# Properties predicted by machine learning for known or invented materials

orthorhombic Gd<sub>2</sub>CN<sub>3</sub>Br (061) surface (Cmmm) by ML-r²SCAN -> surface energy 0.68 J/m²
monoclinic Cs<sub>2</sub>Te<sub>5</sub> (C2/m), neutral vacancy on the Te sublattice, Te-rich by ML-r²SCAN -> formation energy 0.66 eV